1. Be2MgSe3 (Cc, monoclinic): ML-r2SCAN max. energy harvesting FoM 0.20 GPa
2. FeLiSe3 (Cc, monoclinic): ML-r2SCAN max. energy harvesting FoM 0.97 GPa